Surrogate-model predictions

When Ca at a site normally held by In with the Y-on-In substitution as its nearest neighbour in bixbyite In2O3 is calculated with estimated HSE06 (remark: shallow levels aren't counted), the transition level above valence band (+1/0) is 0.42 eV.